# Properties predicted by machine learning for known or invented materials (not calculations)

## F4 Li1 Ti1 (No. 65)
ML-r²SCAN+U and HSE06 results
high-frequency relative permittivity: 2.22

## Ba4CeS6 (R-3c)
ML-r²SCAN results
clamped-ion permittivity ε∞ computed with the r2SCAN functional: 5.34